Estimates for ideal, clean interfaces

{"compound": "W(100) (Pm-3n) on a Th(100) (Fm-3m) substrate", "method": "ML-predicted r2SCAN+rVV10", "W_sep [J m-2]": 4.3}
{"compound": "NbTe4(110) (P4/mcc) on a NbIr3(110) (Pm-3m) substrate", "method": "ML-predicted r2SCAN+rVV10", "W_sep [J m-2]": 2.5}